Fe3Sb2O4Cl4 (space group C2/m) / ML-r2SCAN+U+rVV10 / estimated least direct gap slope with log volume: 1.0 eV
NaAgF6 (space group R-3), temperature: 300 K / ML-r²SCAN / lattice thermal diffusivity: 0.6 mm²/s
HfPd2Ir (space group Cmcm) / ML-r²SCAN / lowest plasmon: 12 eV
Ti2Ir5GeB2 (space group P4/mbm) / ML-r²SCAN / reflectance (650 nm): 51 %
Ca3RhAl3Ag2 (space group P-62m) / ML-r²SCAN / interband ε2 (0.5 eV): 78
Pb6TeO6F6 (space group Cc) / ML-r2SCAN shifted to the HSE06 gap / refractive index at long wavelengths: 2.0
Na2AgRhI6 (space group P-3m1) / ML-HSE / estimated least direct gap: 2.0 eV
BaMgS2 (space group C2/m) / ML-r²SCAN / estimated least direct gap: 2.8 eV
NbPdMg11 (space group C2/m) / ML-r²SCAN / width of hyperbolic range: 0.00 eV
Mg2Ga3Ca (space group Fmmm) / ML-r²SCAN / reflectance (dip in reflectance): 60 %
C7F5ZnN4 (space group P4122) / ML-r2SCAN+rVV10 shifted to the HSE06 gap / refractive index at long wavelengths: 1.7
Sc2TiNi4Ge4 (space group Immm) / ML-r²SCAN / largest spin moment within a sphere: 0.4 μB